Surrogate-model predictions for real and hypothetical materials:

W2H3CuN4S (P21/c) / ML-r2SCAN + SOC / CB spin splitting 0.0 meV
triclinic Cs4Mo2O21Rb2TeU3 (P-1) / ML-r2SCAN + SOC / CB spin splitting 0.0 meV
rhombohedral CdO2Pb (R-3m) / ML-r2SCAN + SOC / CB spin splitting 0.0 meV
tetragonal BClF7Na (I-4) / ML-r2SCAN + SOC / CB spin splitting 0.0 meV